{"formula": "IrRh4SnZn2", "sg": "P4/mmm, no. 123", "xc": "ML-DFT (r2SCAN)", "C44 [GPa]": 114.1}
{"formula": "Cs8Fe2S7", "sg": "P2_1/c, no. 14", "xc": "ML-r2SCAN+U", "C44 [GPa]": 8.3}